Estimates for ideal, clean interfaces

At the ML-predicted r2SCAN+rVV10 level, P4/mbm YB4(001) on Im-3m W(100) shows a work of separation of 5.98 J/m^2.